Values estimated by a neural network for known or invented materials (not simulated directly):

crystal; symmetry; functional; result
tantalum titanium niobium oxide (Ta2Ti5NbO2); P4/mmm, #123; ML-DFT (r2SCAN); permittivity at 633 nm (ε2) 23.1
Ru4Pd3Co3Zn7Hf3; R3, #146; ML-DFT (r2SCAN); least unscreened plasma energy over polarisations 2.28 eV
Li3La2B3O9; P2_1/c, #14; ML-DFT (r2SCAN); longitudinal sound speed 6.13 km/s
MgB4O7; Pmn2_1, #31; ML-r2SCAN+rVV10; estimated least direct gap slope with log volume -8.46 eV
Li8Mn3Bi3Pt6 intermetallic; F-43m, #216; ML-DFT (r2SCAN); interband ε2 (1 eV) 26.1
strontium calcium mercury antimonide (SrCaHgSb2); Cmc2_1, #36; ML-r2SCAN and r2SCAN+rVV10; birefringence 0.094
lanthanum copper indium germanide (La2CuIn3Ge4); P-4m2, #115; ML-DFT (r2SCAN); density 6.96 g/cm³
La3ScIr3Pt2; Pmm2; ML-DFT (r2SCAN); longitudinal sound speed 3.54 km/s
BaTa2N4; Cc; ML-DFT (r2SCAN); estimated least direct gap 3.12 eV
Y3Mg3Li2Al intermetallic; P-62m, #189; ML-DFT (r2SCAN); interband ε2 (5 eV) 4.74
YZnTiS4; Imma; ML-DFT (r2SCAN); volume 21.2 Å³/atom
MnSr2TeSe2; Pnma, #62; ML-r2SCAN+rVV10; Debye temperature 232 K